Machine-learning estimates, not calculations

Crystal & Method & Remark & Work of separation per unit area [J/m2] \\
\hline
R-3m PdCoO2(0001) on Pm-3m Pd3Sn(111) & ML-estimated r2SCAN+rVV10 & - & 4.11 \\
CoPt (101) deposited on HoHg (111) & ML-estimated r2SCAN+rVV10 & - & 3.33 \\
Nb₂AlC (0001) deposited on tantalum borate (100) & ML-estimated r2SCAN+rVV10 & this method failed a lab check: work of separation & 2.61 \\
platinum (111) deposited on CuAu₃ (110) & ML-estimated r2SCAN+rVV10 & - & 3.05 \\
yttrium diboride (10-10) deposited on ditantalum silicide (112) & ML-estimated r2SCAN+rVV10 & - & 5.63 \\
P-3m1 Ag2F(01-11) on P63/mmc Pm(0001) & ML-estimated r2SCAN+rVV10 & - & 2.87 \\
Pnma Ir3Si4(100) on R-3m PdCoO2(0001) & ML-estimated r2SCAN+rVV10 & - & 5.04 \\
Pm-3m NiAl(110) on P63/mmc Er(10-11) & ML-estimated r2SCAN+rVV10 & - & 2.95 \\
cesium hexachloroplatinate (110) deposited on barium stannate (110) & ML-estimated r2SCAN+rVV10 & - & 0.32 \\
Nb₃Te (100) deposited on Mn₂Au (001) & ML-estimated r2SCAN+rVV10 & - & 3.45 \\
Im-3m Nb(110) on Cmcm BaPd(111) & ML-estimated r2SCAN+rVV10 & - & 2.11 \\
tantalum arsenide (103) deposited on antimony selenide (101) & ML-estimated r2SCAN+rVV10 & this method failed a lab check: work of separation & 0.58 \\
cobalt distannide (101) deposited on yttrium orthoaluminate (100) & ML-estimated r2SCAN+rVV10 & this method failed a lab check: work of separation & 0.77 \\
strontium hydride bromide (001) deposited on Na₃OCl (100) & ML-estimated r2SCAN+rVV10 & - & 0.22 \\
Cmcm ScGe(001) on P63/mmc LiNbO2(0001) & ML-estimated r2SCAN+rVV10 & this method failed a lab check: work of separation & 0.93 \\
La₂Pd₂O₅ (100) deposited on aluminum arsenide (110) & ML-estimated r2SCAN+rVV10 & - & 1.52 \\
CdZnTe₂ (100) [zincblende (110)] deposited on cobalt(II) fluoride (100) & ML-estimated r2SCAN+rVV10 & - & 0.56 \\
Fm-3m InTe(111) on P-6m2 ZrTe(10-10) & ML-estimated r2SCAN+rVV10 & - & 0.56 \\
HfMo₂ (100) deposited on LuMg (100) & ML-estimated r2SCAN+rVV10 & - & 4.25 \\
I4/mcm TiSb2(101) on I4/mmm WSi2(101) & ML-estimated r2SCAN+rVV10 & - & 1.96 \\
F-43m GaAs(110) on Pnma K2SO4(100) & ML-estimated r2SCAN+rVV10 & - & 0.27 \\
palladium (110) deposited on VIr₃ (111) & ML-estimated r2SCAN+rVV10 & - & 3.97 \\
scandium monosilicide (001) deposited on Al₆Ge₅ (10-11) & ML-estimated r2SCAN+rVV10 & this method failed a lab check: work of separation & 2.09 \\
rhodium silicide (111) deposited on LiGa (111) & ML-estimated r2SCAN+rVV10 & - & 2.39 \\